## Cu(111) on Si3N4(10−10) (α-silicon nitride structure)
ML-r2SCAN+rVV10 with HSE06 band edges results
Schottky barrier Φn: 4.12 eV